Calculated results with some random noise added

When a complex of Cu replacing a Ga atom and Se at an As site in zinc-blende GaAs is calculated with approximate HSE06, the ε(0/-1) above the valence band maximum is 0.56 eV.
When the B monovacancy immediately neighbouring substitutional Al on the B site in bulk hexagonal BN is calculated with approximate HSE06 (remark: Al_B–v_B(-2) has rearranged away from the named sites; Al_B–v_B(-3) has rearranged away from the named sites; Al_B–v_B(-3) may not be converged), the (-2/-3) level measured from the valence band maximum is 4.67 eV.
We ran approximate HSE06 on rhenium in place of one tungsten atom beside substitutional oxygen on the sulfur sublattice in 2H-WS2 and found that its +1/0 thermodynamic level (from VBM) is 0.92 eV.
When Si on Hf's site next to Si on Hf's site in zircon-type HfSiO4 is calculated with approximate HSE06, the 0/-2 charge-state transition energy above the VBM is 3.75 eV.
When an extra H atom between lattice sites next to the Y_La substitutional defect in A-La2O3 is calculated with approximate HSE06, the transition level above valence band (+1/-1) is 3.63 eV.
We ran approximate HSE06 on an Al atom occupying a Hf site in monoclinic HfO2 in P21/c and found that its thermodynamic 0/-1 level above the valence band is 0.82 eV.
When Sc on Hf's site next to interstitial H in Hf0.5Zr0.5O2 in hafnia's polar orthorhombic form, with Hf and Zr in alternate (001) planes is calculated with approximate HSE06, the thermodynamic charge transition level (0/-2) from the valence band is 4.32 eV.
We ran approximate HSE06 on a Ga_Al substitution next to a Zn atom occupying an Al site in α-Al2O3 (remark: some electrons of Ga_Al–Zn_Al(-3) may be the host's own) and found that its ε(-1/-3) − E_V is 7.78 eV.
We ran approximate HSE06 on the Ga vacancy beside a Te_Sb substitution in zinc-blende GaSb and found that its E(-1/-2) − E_VBM is 0.09 eV.
We ran approximate HSE06 on the nearest-neighbour pair of C substituting for Si and the O-on-N substitution in β-Si3N4 (remark: some electrons of C_Si–O_N(-3) may be the host's own; C_Si–O_N(-7) can rearrange into a lower defect; the host may rearrange around C_Si–O_N(-7); C_Si–O_N(-7) may not be converged; some electrons of C_Si–O_N(-7) may be the host's own) and found that its -3/-7 charge-state transition energy above the VBM is 5.59 eV.
When a nearest-neighbor pair of the gallium vacancy and a germanium atom occupying a gallium site in wurtzite GaN is calculated with approximate HSE06, the E(+1/0) − E_VBM is 1.26 eV.
When one Si atom in place of a host Zr atom as a nearest neighbour of Ge at a site normally held by Zr in monoclinic ZrO2 is calculated with approximate HSE06, the ε(0/-2) referenced to the valence band edge is 3.47 eV.